Values estimated by a neural network (not calculations)

We ran ML-r2SCAN on Y3Zr2BiS8 (I4mm) and found that its width of the hyperbolic region is 0.358 eV.
When Zn5Cu2Au (#139) is calculated with ML-r2SCAN, the width of the hyperbolic region is 0.000 eV.
We ran ML-r2SCAN on TiW8Mn (#166) and found that its width of the hyperbolic region is 0.000 eV.
We ran ML-r2SCAN on LaHf4Cu5 (#123) and found that its width of the hyperbolic region is 0.000 eV.
When La5Ru2Bi (#140) is calculated with ML-r2SCAN, the width of the hyperbolic region is 0.000 eV.
We ran ML-r2SCAN on La3Cu4Ge4 (#71) and found that its width of the hyperbolic region is 0.000 eV.
When TaAgTeAuS3 (#38) is calculated with ML-r2SCAN, the width of the hyperbolic region is 0.359 eV.
When Ca3N (#166) is calculated with ML-r²SCAN+rVV10, the width of the hyperbolic region is 0.346 eV.
We ran ML-r2SCAN on Th2PdAl7 (I41md) and found that its width of the hyperbolic region is 0.000 eV.
When AuSi (#62) is calculated with ML-r2SCAN, the width of the hyperbolic region is 0.001 eV.
When MgIn4Cu2 (#107) is calculated with ML-r2SCAN, the width of the hyperbolic region is 0.000 eV.
We ran ML-r2SCAN on Zr3AgPt4 (R3m) and found that its width of the hyperbolic region is 0.000 eV.